Machine-learning estimates, not calculations

ML-predicted r2SCAN+rVV10 gives an Ibam Ti$_{6}$Ge$_{5}$ (110)/R$\bar{3}$m Sr$_{2}$NI (10$\bar{1}$4) junction (remark: this method failed a lab check: work of separation) a work of separation of 1.5 J/m².
ML-predicted r2SCAN+rVV10 predicts that a Pm$\bar{3}$m HfRu (100)/C2/m Ni$_{3}$Sn$_{4}$ (20$\bar{1}$) junction has a work of separation of 3.4 J/m².
ML-predicted r2SCAN+rVV10 predicts that P6/mmm ThNi2(10-11) on Cmcm ZrTe5(010) has a work of separation of 1.4 J/m².
ML-predicted r2SCAN+rVV10 gives a Pm$\bar{3}$m PdCu$_{3}$ (100)/P$\bar{3}$1m PbSb$_{2}$O$_{6}$ (10$\bar{1}$2) junction (remark: this method failed a lab check: work of separation) a work of separation of 1.8 J/m².
ML-predicted r2SCAN+rVV10 predicts that R-3m KErS2(10-14) on Fm-3m ThO2(110) has a work of separation of 1.1 J/m².
ML-predicted r2SCAN+rVV10 gives Pm-3m NiAl(111) on I-42d CuInSe2(110) (remark: this method failed a lab check: work of separation) a work of separation of 1.7 J/m².
ML-predicted r2SCAN+rVV10 gives a Cmcm NiB (111)/P6$_{3}$/mcm Hf$_{5}$Si$_{3}$ (10$\bar{1}$0) junction a work of separation of 4.2 J/m².
ML-predicted r2SCAN+rVV10 gives a P6$_{3}$/mmc Ho (0001)/Pmn2$_{1}$ Cu$_{2}$MgSiS$_{4}$ (010) junction (remark: this method failed a lab check: work of separation) a work of separation of 1.8 J/m².
ML-predicted r2SCAN+rVV10 gives a Fm$\bar{3}$m Ag (110)/Fddd TiGe$_{2}$ (010) junction a work of separation of 1.7 J/m².
ML-predicted r2SCAN+rVV10 gives a Fdd2 Y$_{3}$Ge$_{5}$ (011)/Pnma PtSi (100) junction a work of separation of 2.4 J/m².
ML-predicted r2SCAN+rVV10 gives a Pm$\bar{3}$n V$_{3}$Sb (111)/Fm$\bar{3}$m ZrO$_{2}$ (111) junction (remark: this method failed a lab check: work of separation) a work of separation of 2.1 J/m².
ML-predicted r2SCAN+rVV10 gives a R$\bar{3}$c Ni$_{3}$C (01$\bar{1}$2)/I$\bar{4}$2d CuInS$_{2}$ (101) junction (remark: this method failed a lab check: work of separation) a work of separation of 2.3 J/m².